These calculated values have been blurred a little, so none is exact

When Sb_i^+1 in Si2N2O (orthorhombic) is calculated with approximate r2SCAN, the migration barrier (along [0 0 1]) is 0.55 eV.